Surrogate-model predictions

[estimated HSE06] ZnSe (space group F-43m), vacancy-mediated Nb diffusion, zinc-blende, on Zn's site, paired with a vacancy of Zn, charge -1: migration energy = 1.7 eV
[ML-predicted r2SCAN] TiSi2 (space group Fddd), Be_Si–V_Si complex, C54: migration energy = 0.91 eV
[ML-estimated HSE06] AlN (space group P63mc), Sr migration by the vacancy mechanism, wurtzite, on Al's site, paired with a vacancy of Al, charge -4: diffusion barrier = 2.88 eV
[ML-estimated r2SCAN] diamond, Re on interstitial sites carrying total charge +2: hopping barrier for long-range diffusion = 3.3 eV